Estimated by a model fitted to DFT

estimated r²SCAN+rVV10 predicts that cubic SrHg (111) grown on hexagonal WC (11-20) has an ideal work of separation (W_sep) of 2.52 J/m².

estimated r²SCAN+rVV10 predicts that cubic YZn (100) grown on rhombohedral KLaTe2 (10-11) (remark: this method failed a lab check: work of separation) has an ideal work of separation (W_sep) of 0.85 J/m².

estimated r²SCAN+rVV10 gives rhombohedral LiPb (10-11) grown on cubic SrMg (100) an ideal work of separation (W_sep) of 1.36 J/m².

estimated r²SCAN+rVV10 gives InSe (0001) (P-6m2) grown on orthorhombic Pb3O4 (100) an ideal work of separation (W_sep) of 0.25 J/m².

estimated r²SCAN+rVV10 gives hexagonal Ti2InN (0001) grown on cubic PtIn2 (111) an ideal work of separation (W_sep) of 3 J/m².

estimated r²SCAN+rVV10 predicts that a film of Ce (001) on LaPO4 (010) (remark: this method failed a lab check: a work of adhesion's change between two substrates) has a separation work of 0.88 J/m².

estimated r²SCAN+rVV10 gives tetragonal PdHg (111) grown on cubic Cs (100) an ideal work of separation (W_sep) of 1.33 J/m².

estimated r²SCAN+rVV10 gives tetragonal Nb5Te4 (110) grown on tetragonal FePd (001) an ideal work of separation (W_sep) of 2.16 J/m².

estimated r²SCAN+rVV10 predicts that cubic NdCd (110) grown on cubic Co2FeAl (110) has an ideal work of separation (W_sep) of 3.13 J/m².

estimated r²SCAN+rVV10 predicts that cubic Cu (100) grown on tetragonal AgGaSe2 (101) (remark: this method failed a lab check: work of separation) has an ideal work of separation (W_sep) of 1.49 J/m².

estimated r²SCAN+rVV10 gives P-6m2 MoC(11-20) on P212121 ZnO2H2(001) (remark: this method failed a lab check: work of separation) an ideal work of separation (W_sep) of 1.87 J/m².

estimated r²SCAN+rVV10 predicts that Pm-3m Ba3SnO(100) on P-3m1 CaMg2Sb2(0001) (remark: this method failed a lab check: work of separation) has an ideal work of separation (W_sep) of 1.14 J/m².